Machine-learning estimates, not calculations

Calculations on the β-W(100)/cubic Ba₂MgWO₆(100) interface with ML-estimated r2SCAN+rVV10 (remark: this method failed a lab check: work of separation) yield a work of separation of 2.37 J m-2. With ML-estimated r2SCAN+rVV10, we obtain for the L10 MnPt(101)/tetragonal BiOCl(001) interface (remark: this method failed a lab check: work of separation) a work of separation of 0.43 J m-2. Calculations on Ga(010) on Si-ended Ti3SiC2(0001) (312 MAX structure) with ML-estimated r2SCAN+rVV10 (remark: this method has passed no lab check, and failed one on pairs that react) yield a work of separation of 2.12 J m-2. With ML-estimated r2SCAN+rVV10, we obtain for the C49 ZrSi₂(010)/hexagonal Tm(0001) interface a work of separation of 3.75 J m-2. With ML-estimated r2SCAN+rVV10, we obtain for the cubic RuSi(110)/tetragonal CuGaSe₂(110) interface a work of separation of 1.34 J m-2. With ML-estimated r2SCAN+rVV10, we obtain for Sr-terminated orthorhombic perovskite-type SrHfO₃(101) covered by Rh(001) (remark: this method failed a lab check: a work of adhesion's change between two substrates) a work of separation of 1.33 J m-2. Calculations on P21/m HfSe3(001) on Pnma Sb2S3(100) with ML-estimated r2SCAN+rVV10 yield a work of separation of 0.24 J m-2. Calculations on Cmc21 ZrGeTe4(010) on Pnma CuSbS2(001) with ML-estimated r2SCAN+rVV10 yield a work of separation of 0.24 J m-2. With ML-estimated r2SCAN+rVV10, we obtain for P6/mmm YSi2(10-11) on P-31m SrSb2O6(10-12) (remark: this method failed a lab check: work of separation) a work of separation of 1.52 J m-2. With ML-estimated r2SCAN+rVV10, we obtain for the hexagonal MoC(101̄0)/CrB-type TaB(111) interface a work of separation of 5.01 J m-2. Calculations on the hexagonal Sr(101̄0)/trigonal GaPO₄(0001) interface with ML-estimated r2SCAN+rVV10 (remark: this method failed a lab check: work of separation) yield a work of separation of 3.2 J m-2. With ML-estimated r2SCAN+rVV10, we obtain for Ba(110) on Al-ended Nb2AlC(0001) (211 MAX structure) (remark: this method has passed no lab check, and failed one on pairs that react) a work of separation of 1.79 J m-2. Calculations on the orthorhombic Ru₅Si₃(100)/cubic NiAl(110) interface with ML-estimated r2SCAN+rVV10 yield a work of separation of 3.81 J m-2. Calculations on Co-terminated FeSi-type CoSi(111) covered by Ce(111) with ML-estimated r2SCAN+rVV10 (remark: this method has passed no lab check, and failed one on pairs that react) yield a work of separation of 3.33 J m-2. With ML-estimated r2SCAN+rVV10, we obtain for the WC-type MoP(0001)/tetragonal Ta₂Ni(110) interface a work of separation of 5.7 J m-2. Calculations on the cubic NaCl(100)/tetragonal KN₃(112) interface with ML-estimated r2SCAN+rVV10 yield a work of separation of 0.24 J m-2. With ML-estimated r2SCAN+rVV10, we obtain for C2/m TaAs2(10-1) on P63/mmc NbSe2(0001) a work of separation of 0.45 J m-2. With ML-estimated r2SCAN+rVV10, we obtain for B-terminated aluminium diboride-type ZrB₂(0001) covered by Pt(001) (remark: this method has passed no lab check, and failed one on pairs that react) a work of separation of 5.03 J m-2. Calculations on I-4 BPO4(100) on Fm-3m Mg2Ge(110) with ML-estimated r2SCAN+rVV10 yield a work of separation of 1 J m-2. Calculations on Fm-3m Pt(100) on I-43d Y2C3(100) with ML-estimated r2SCAN+rVV10 yield a work of separation of 3.93 J m-2. Calculations on P21/c LaTaO4(001) on F-43m GaSb(110) with ML-estimated r2SCAN+rVV10 yield a work of separation of 0.45 J m-2. With ML-estimated r2SCAN+rVV10, we obtain for the orthorhombic BiTi₈O₇(010)/rhombohedral Ni₃Se₂(101̄1) interface a work of separation of 1.05 J m-2. Calculations on the hexagonal Ti₂AlC(0001)/hexagonal LaSeF(0001) interface with ML-estimated r2SCAN+rVV10 (remark: this method failed a lab check: work of separation) yield a work of separation of 1.32 J m-2. With ML-estimated r2SCAN+rVV10, we obtain for the tetragonal Ba₂OTe(001)/tetragonal SnF₄(001) interface a work of separation of 0.33 J m-2. With ML-estimated r2SCAN+rVV10, we obtain for P21/c MoO2(010) on R-3 MgPdF6(01-12) (remark: this method failed a lab check: work of separation) a work of separation of 1.61 J m-2. With ML-estimated r2SCAN+rVV10, we obtain for P21 Te2O5(10-1) on R-3m Ge4As2Te7(0001) a work of separation of 0.31 J m-2. With ML-estimated r2SCAN+rVV10, we obtain for the hexagonal Cr₂AlC(0001)/orthorhombic Li₂PdO₂(001) interface (remark: this method failed a lab check: work of separation) a work of separation of 1.9 J m-2. With ML-estimated r2SCAN+rVV10, we obtain for the cubic BAs(110)/cubic Rb₂Se(110) interface a work of separation of 0.57 J m-2. With ML-estimated r2SCAN+rVV10, we obtain for Pm-3m Pd3Sn(100) on Immm Nb3B4(001) a work of separation of 4.22 J m-2. With ML-estimated r2SCAN+rVV10, we obtain for Fd-3m LaMg2(111) on Fm-3m SnTe(100) (remark: this method failed a lab check: work of separation) a work of separation of 1.83 J m-2. Calculations on the tetragonal Pd₄S(100)/orthorhombic Ca₃VN₃(010) interface with ML-estimated r2SCAN+rVV10 (remark: this method failed a lab check: work of separation) yield a work of separation of 1.94 J m-2. With ML-estimated r2SCAN+rVV10, we obtain for the trigonal Co₂AlSi₂(0001)/hexagonal Sr(101̄1) interface a work of separation of 2.27 J m-2.